Compound, Method, Remark, Bond length (mean) [Å]
a-Sn0.48Zn0.37W0.08Mg0.07Ox, ML-r²SCAN+rVV10, a learned potential made the glass, 2.028
a-Hf0.57Si0.32Nb0.11Ox, ML-r²SCAN+rVV10, a learned potential made the glass, 1.970
a-Zn0.86Sc0.14Ox, ML-r²SCAN+rVV10, a learned potential made the glass, 2.000
amorphous hafnium calcium yttrium oxynitride (Hf0.4Ca0.39Y0.21O0.951N0.37), ML-r²SCAN+rVV10, a learned potential made the glass, 2.269
amorphous P51Ta34Mn15 oxide, ML-r²SCAN+rVV10, a learned potential made the glass, 1.794
Al0.69C0.31 amorphous alloy (density 2.203 g/cm³), ML-r²SCAN+rVV10, a learned potential made the glass, 2.130
amorphous silicon boron calcium oxynitride (Si0.67B0.22Ca0.11O1.317N0.309), ML-r²SCAN+rVV10, a learned potential made the glass, 1.737
a-Hf0.79Mg0.21Ox, ML-r²SCAN+rVV10, a learned potential made the glass, 2.092
a-Ca0.91Hf0.05Ba0.04Ox, ML-r²SCAN+rVV10, a learned potential made the glass, 2.428
a-B0.69Zn0.16Ta0.15Ox, ML-r²SCAN+rVV10, a learned potential made the glass, 1.636
"melt-quenched amorphous Si₀.₆₂₉C₀.₃₇₁:H (38 at.% H, density 1.929 g/cm³)", ML-r²SCAN+rVV10, a learned potential made the glass, 1.979
amorphous Al49Sn28Ge23 oxide, ML-r²SCAN+rVV10, a learned potential made the glass, 1.898
a-Hf0.44La0.35Ti0.13Zr0.08Ox, ML-r²SCAN+rVV10, a learned potential made the glass, 2.244
Ni0.5Ca0.21Cu0.18Ti0.11 amorphous alloy, ML-r2SCAN, a learned potential made the glass, 2.798
a-Ge0.4Se0.35As0.19Sb0.06, ML-r²SCAN+rVV10, a learned potential made the glass, 2.489
a-Ta0.75Zr0.14Si0.11Ox, ML-r²SCAN+rVV10, a learned potential made the glass, 1.952
"melt-quenched amorphous Si₀.₈₄₄C₀.₁₅₆:H (36 at.% H, density 2.246 g/cm³)", ML-r²SCAN+rVV10, a learned potential made the glass, 2.244
a-Ge0.52Se0.25S0.15P0.08, ML-r²SCAN+rVV10, a learned potential made the glass, 2.425
Zr0.67P0.26Fe0.07 amorphous alloy, ML-r2SCAN, a learned potential made the glass, 3.018
amorphous phosphorus aluminum oxynitride (P0.84Al0.16O1.644N0.464), ML-r²SCAN+rVV10, a learned potential made the glass, 1.653
a-K0.78In0.18Hf0.04Ox, ML-r²SCAN+rVV10, a learned potential made the glass, 2.674
amorphous Y92Al8 oxide, ML-r²SCAN+rVV10, a learned potential made the glass, 2.256
amorphous Mo52Bi48 oxide, ML-r²SCAN+rVV10, a learned potential made the glass, 2.120
Fe0.36Ni0.29B0.22Zr0.13 amorphous alloy, ML-r2SCAN, a learned potential made the glass, 2.511